Estimates, from a fitted model

Columns: ML-estimated static dielectric constant; ML-estimated band gap energy [eV]; ML-estimated Debye temperature [kelvin]
Pnma YGdS3 = 20.1 2.24 293
Nb2Ta2Ca5O15 = 34.0 4.01 486
Rb3FeO3 = 9.8 2.43 228
SrSi0.1C0.9O3 = 8.3 6.56 416
ordered Mg0.2Hg0.8Te (P3m1) = 17.5 0.28 140
Eu0.94Gd0.06PO4 = 10.5 3.32 447
Ba0.25Ni0.75O = 11.4 1.92 352
Fe1.9Tl0.1O3 = 22.1 2.10 534
TaSe2F13 = 6.2 5.58 185
MnPO3 = 8.5 5.46 469
Al3GdCd4O10 = 12.4 3.70 405
R-3m ErLiS2 = 14.9 3.58 313
Ba1.92Ce0.04Nd0.04MgGe1.94C0.06O7 = 8.8 5.19 370
pyrochlore Zr2Dy2O7 = 35.2 4.77 515
Sr3NdAs3O12 = 11.6 4.92 395
P-3m1 Sr5PV3O15 = 10.7 3.25 407
SrFe2Te2O = 14.5 0.75 212
CdS0.15Se0.85 = 9.8 1.75 187
La0.85Yb0.15CoO2.992 = 24.3 0.62 428
BiCoS3 = 26.7 0.67 234
Zn2Nd3As7O20 = 10.2 4.20 345
BaPr2Fe2S7 = 22.5 0.74 276
Li2MnTiO4 = 18.8 2.26 618
Mg2Si0.92Sn0.08 = 21.3 0.73 548